A fitted model's guesses (not simulated directly).

Pt2V6Sc [C2/m] by ML-r²SCAN -> 44 component of the elastic stiffness tensor in Voigt notation 88.3 GPa
Ta2FeSn2O8 [C2/m] by ML-r2SCAN+U -> 44 component of the elastic stiffness tensor in Voigt notation 29.7 GPa
ScNbCoRu [Cccm] by ML-r²SCAN -> 44 component of the elastic stiffness tensor in Voigt notation 76.0 GPa
SrSc2GeO6 [Pm] by ML-r2SCAN+U -> 44 component of the elastic stiffness tensor in Voigt notation 66.8 GPa
Ba3CaGeN4 [C2] by ML-r²SCAN -> 44 component of the elastic stiffness tensor in Voigt notation 23.0 GPa
Ir6Co16Mn2Sc15 [P2_1/m] by ML-r²SCAN -> 44 component of the elastic stiffness tensor in Voigt notation 61.4 GPa
Pd2AgNiTi7N2O12 [Cm] by ML-r²SCAN -> 44 component of the elastic stiffness tensor in Voigt notation 50.0 GPa
La5MgCo2 [Immm] by ML-r²SCAN -> 44 component of the elastic stiffness tensor in Voigt notation 11.9 GPa
Sr2ZnAs2 [Ibam] by ML-r2SCAN+rVV10 -> 44 component of the elastic stiffness tensor in Voigt notation 26.6 GPa
MgBa2H6 [P2/m] by ML-r²SCAN -> 44 component of the elastic stiffness tensor in Voigt notation 24.6 GPa
ordered CaZn2Sn0.5Ge1.5 [P-4m2] by ML-r²SCAN -> 44 component of the elastic stiffness tensor in Voigt notation 31.7 GPa
IrNi10V2Mn24 [C2] by ML-r²SCAN -> 44 component of the elastic stiffness tensor in Voigt notation 74.4 GPa
Ni4Ga3 [Immm] by ML-r²SCAN -> 44 component of the elastic stiffness tensor in Voigt notation 88.4 GPa
Pb2TiO7S2ClF [P2_1] by ML-r²SCAN -> 44 component of the elastic stiffness tensor in Voigt notation 26.0 GPa
cobalt(III) bromide [P6_322] by ML-r²SCAN -> 44 component of the elastic stiffness tensor in Voigt notation 7.8 GPa
In3RhY3Ge2 [P-62m] by ML-r²SCAN -> 44 component of the elastic stiffness tensor in Voigt notation 73.1 GPa
AlLaSi [I4_1md] by ML-r²SCAN -> 44 component of the elastic stiffness tensor in Voigt notation 63.6 GPa
Au2Pb2InZnCa3 [I222] by ML-r²SCAN -> 44 component of the elastic stiffness tensor in Voigt notation 26.0 GPa
AgCaLa2 [P2_1/m] by ML-r²SCAN -> 44 component of the elastic stiffness tensor in Voigt notation 16.2 GPa
Y2CaRh3 [R-3m] by ML-r²SCAN -> 44 component of the elastic stiffness tensor in Voigt notation 31.4 GPa
In3ZnPt2Co2 [Cm] by ML-r²SCAN -> 44 component of the elastic stiffness tensor in Voigt notation 50.8 GPa
BaSrSeO3I2 [Pbcm] by ML-r²SCAN -> 44 component of the elastic stiffness tensor in Voigt notation 15.0 GPa
La4Pd12Al [Im-3m] by ML-r²SCAN -> 44 component of the elastic stiffness tensor in Voigt notation 24.7 GPa
Mg3CdTe4 [P-43m] by ML-r2SCAN+rVV10 and r2SCAN -> 44 component of the elastic stiffness tensor in Voigt notation 19.1 GPa
In2Ba3Cs2Sb2S10 [C2/m] by ML-r2SCAN+rVV10 -> 44 component of the elastic stiffness tensor in Voigt notation 14.9 GPa
PbZr2C [P6_3/mmc] by ML-r²SCAN -> 44 component of the elastic stiffness tensor in Voigt notation 76.2 GPa
scandium oxyiodide [Pmmn] by ML-r2SCAN+rVV10 -> 44 component of the elastic stiffness tensor in Voigt notation 8.7 GPa
Al2BeSiO6 [C2/c] by ML-r²SCAN -> 44 component of the elastic stiffness tensor in Voigt notation 88.0 GPa
Sr3Sn5 [R3] by ML-r²SCAN -> 44 component of the elastic stiffness tensor in Voigt notation 16.2 GPa
TiAlScO5 [Pnma] by ML-r²SCAN -> 44 component of the elastic stiffness tensor in Voigt notation 79.7 GPa
Al3Zr15Sb4O2 [I4/mcm] by ML-r²SCAN -> 44 component of the elastic stiffness tensor in Voigt notation 54.8 GPa
La2FSi3 [P6/mmm] by ML-r²SCAN -> 44 component of the elastic stiffness tensor in Voigt notation 54.4 GPa